Estimates, from a fitted model

# ML-estimated bulk modulus [gigapascals]; ML-estimated formation enthalpy [eV atom⁻¹]; ML-estimated Debye temperature [kelvins]; ML-estimated thermal conductivity [W/(m K)]
WMo2Ga2O10 | 200 -2.12 534 4.3
CdClH [P4/nmm] | 19 -0.62 182 1.4
GaV | 140 -0.30 444 19
Al2.01SiO3.2F2.8H0.43 [Pnma] | 120 -3.39 735 7.1
SnP0.96Sb0.04O3F | 21 -2.26 278 1.3
Sn7Pt2Ce [I4/mmm] | 90 -0.54 212 15
OsCoCr | 270 0.01 448 26
Sr3EuP3C7 | 53 -0.45 278 2.9
Ir0.95S0.05 | 340 0.05 386 75
Co3Ti2Na3K4F21 | 46 -3.05 365 1.3
Sr(VSb3)4 | 76 -0.27 251 1.5
CaTi1.59Si0.41O5 | 140 -3.36 579 2.0
ScSbO4 | 200 -2.65 611 28
Mo3Ni2O | 290 -0.47 467 9
Ti0.51V0.49 | 120 -0.02 270 19
HgYbF4 | 90 -3.18 244 1.5
SrBa2Ge2O7 | 76 -2.76 343 1.7
AlSiO | 90 -1.67 583 15
holmium hexaboride | 170 -0.44 614 43
ytterbium digermanide | 69 -0.61 261 14
Ni2Mo3C0.83N0.17 | 320 -0.14 498 12
Mg1.2Ca1.8Al2Si3O12 | 160 -3.38 784 4.7
tin carbide | 140 0.49 465 160
Ba0.7Ca0.3TiO3 | 130 -3.45 459 2.8